formula  space group  case  functional  remark  (+1/0) defect level above the top of the valence band [eV]
Ca2Ti3O8  C2/m, #12  niobium at the titanium position  ML-r²SCAN with HSE06 band edges  further charges may be stable  3.7
Ba6SrHf(AlO3)6  R-3, #148  lanthanum at the barium position  ML-HSE  further charges may be stable  5.4
Hf3ZrO8  P-1, #2  chlorine at the oxygen position  ML-r²SCAN with HSE06 band edges  further charges may be stable  4.8
AlN  P6_3mc, #186  aluminum interstitial  ML-HSE  further charges may be stable  5.1
LiScGe  F-43m, #216  scandium interstitial  ML-HSE  further charges may be stable  0.8
Li8Mg4Hg3ZnP8  P-4, #81  silicon at the mercury position  ML-r²SCAN with HSE06 band edges  further charges may be stable  1.4
LiAuF4  C2/c, #15  oxygen at the fluorine position  ML-r²SCAN with HSE06 band edges  further charges may be stable  0.8
NH4CsF2  Pnma  interstitial Cs  ML-r²SCAN with HSE06 band edges  further charges may be stable  7.7
Ca3Ac2Zr3In4Te18  C2/c, #15  tellurium-on-calcium antisite  ML-r²SCAN+rVV10 with HSE06 band edges  further charges may be stable  0.3
Zn4V2O9  P2_1, #4  iron at an interstitial site  ML-r²SCAN with HSE06 band edges  further charges may be stable  3.2
Ga8SbAs7  C2, #5  gallium-on-arsenic antisite  ML-HSE  further charges may be stable  0.1
CoGeTe  Pbca, #61  fluorine at the tellurium position  ML-r²SCAN with HSE06 band edges  further charges may be stable  0.4
Ru2Si3  Pbcn, #60  hydrogen at an interstitial site  ML-HSE  further charges may be stable  1.1
LuNbO4  C2/c, #15  oxygen interstitial  ML-r²SCAN with HSE06 band edges  further charges may be stable  0.9
YSbO4  P2/c  Sb on Y's site  ML-DD-RSH-CAM  further charges may be stable  2.6
CaAg2V4O12  P4/nbm, #125  hydrogen at an interstitial site  ML-r²SCAN with HSE06 band edges  further charges may be stable  2.0
CoFeAlS4  P4122  interstitial S  ML-HSE  further charges may be stable  0.5
Si3P4  P-43m  Pd on P's site  ML-DD-RSH-CAM  further charges may be stable  0.3
Mg2Nb2O7  P2_1/c, #14  missing oxygen atom  ML-DD-RSH-CAM  further charges may be stable  5.2
KNa2BO3  Pmmn  Tb on Na's site  ML-r²SCAN with HSE06 band edges  further charges may be stable; 4f levels left out  4.6
BiSbS3  P2_1/m, #11  sulfur-on-antimony antisite  ML-HSE  further charges may be stable  0.6
K2UO4  I4/mmm  Ba on K's site  ML-r²SCAN with HSE06 band edges  further charges may be stable  2.9
GaAl4P5  Imm2, #44  silicon at the gallium position  ML-r²SCAN with HSE06 band edges  further charges may be stable  2.2
InHg7AsSe17  I4/mcm  F on Se's site  ML-HSE  further charges may be stable  0.8
BiMgVO5  P2_1/c, #14  molybdenum at the vanadium position  ML-r²SCAN with HSE06 band edges  further charges may be stable  3.3
C8H13NO7  P-1, #2  antimony at the hydrogen position  ML-HSE  further charges may be stable  1.8
Ag2CdGeS4  Pmn2_1, #31  cadmium-on-silver antisite  ML-HSE  further charges may be stable  1.7
Y3NdO6  R-3, #148  missing yttrium atom  ML-HSE  further charges may be stable; 4f levels left out  1.1
NH4PbBr3  Pnma, #62  missing nitrogen atom  ML-HSE  further charges may be stable  1.5
Mg2SnGeN4  Pmn2_1, #31  neodymium at the magnesium position  ML-r²SCAN with HSE06 band edges  further charges may be stable; 4f levels left out  2.7
GaInAs2  P-4m2, #115  missing arsenic atom  ML-r²SCAN with HSE06 band edges  further charges may be stable  0.7
CuC2N3  Cmcm, #63  chromium at the copper position  ML-r²SCAN+rVV10 with HSE06 band edges  further charges may be stable  1.8